According to ML-r²SCAN+rVV10 with HSE06 band edges, monolayer MoSi2N4 on Pt3Sn(111) (remark: this method failed a lab check) has an n-type Schottky barrier height of 0.9 eV.
According to ML-r²SCAN+rVV10 with HSE06 band edges, the Ir(111)/single-layer HfSe₂ contact (remark: this method failed a lab check) has an n-type Schottky barrier height of 0.4 eV.